ML-DFT (r2SCAN) gives tetragonal SnWTi₂ (No. 123) an intraband plasma frequency of 3.5 eV.